Estimates, from a fitted model

ML-estimated incompressibility [GPa]
F7ScSr2: 71
P3Yb8 (P-1, triclinic): 38.8
CsMn3O8: 49.9
PtS6: 17.6
GdO4Ti2: 155
O8TiW2: 79
Eu3LuRh: 28.6
Bi2Se5Sr2: 43.2
Fd-3m Sm1.99Tm0.01Sn2O7: 196
Re2Ti: 289
PrK3Zr2O7: 80
K3O5Re: 33.6
F3P: 5.1
Zn0.01Hg0.99Se: 53
Ce6AlSiC4: 79
Sn0.87In0.13S: 34.7
As2GaV: 88
In1.6Ga0.4O3: 187
S2Al: 45.5
SiB2: 165
BO4SrY: 108
F7Mg2NaSr: 71
CdF6Zr: 21.6
Nb3V5: 178